Surrogate-model predictions

ML-predicted r²SCAN+rVV10 run on Pm-3m YPd3(111) grown on C2/m CuAl(001) finished: separation work = 3.1 J/m²
ML-predicted r²SCAN+rVV10 run on Fm-3m niobium nitride (100) grown on Im-3m niobium(100) finished: separation work = 2.8 J/m²
ML-predicted r²SCAN+rVV10 run on Li(110) on Ta2Si(112) (CuAl2 structure) (remark: this method has passed no lab check, and failed one on pairs that react) finished: ideal work of separation (W_sep) = 2.1 J/m²
ML-predicted r²SCAN+rVV10 run on Fm-3m sodium bromide (110) grown on C2221 Y3TaO7(100) finished: separation work = 0.8 J/m²
ML-predicted r²SCAN+rVV10 run on Pnma platinum silicide (101) grown on Fm-3m Co2MnSi(110) finished: separation work = 3.3 J/m²
ML-predicted r²SCAN+rVV10 run on P63/mmc ruthenium(10-10) grown on P63/mmc rhenium(0001) finished: separation work = 5.9 J/m²
ML-predicted r²SCAN+rVV10 run on P-3m1 titanium diselenide (0001) grown on P63/mcm Hf5Ge3(10-11) finished: separation work = 2 J/m²
ML-predicted r²SCAN+rVV10 run on P4/mmm titanium aluminide (101) grown on C2/m CuAl(001) finished: separation work = 3.2 J/m²
ML-predicted r²SCAN+rVV10 run on Im-3m sodium(110) grown on Pm-3n tungsten(110) finished: separation work = 1.5 J/m²
ML-predicted r²SCAN+rVV10 run on Fm-3m LaMg3(111) grown on Fm-3m nickel disilicide (111) finished: separation work = 2.5 J/m²
ML-predicted r²SCAN+rVV10 run on P6/mmm LaCu2(0001) grown on Fm-3m lithium selenide (111) (remark: this method failed a lab check: work of separation) finished: separation work = 0.9 J/m²
ML-predicted r²SCAN+rVV10 run on P6/mmm niobium diboride (0001) grown on Fm-3m aluminum(111) finished: separation work = 4 J/m²
ML-predicted r²SCAN+rVV10 run on R-3m Ba3As2O8(01-12) grown on P-62m SrP(10-10) finished: separation work = 1.2 J/m²
ML-predicted r²SCAN+rVV10 run on P6/mmm tantalum diboride (10-11) grown on Pm-3m barium stannate (100) (remark: this method failed a lab check: work of separation) finished: separation work = 2 J/m²
ML-predicted r²SCAN+rVV10 run on Cmcm indium(I) bromide (010) grown on Fm-3m calcium sulfide (100) finished: separation work = 0.4 J/m²
ML-predicted r²SCAN+rVV10 run on Fm-3m NaBr(110) on I4/mmm Bi2O2Se(103) finished: separation work = 0.4 J/m²